Surrogate-model predictions for possibly hypothetical materials (not calculations)

Within ML-r2SCAN meta-GGA, the (01-11) surface plane of Bi2O2(CN2) (P-3m1, #164) is found to have a surface energy of 0.29 J/m².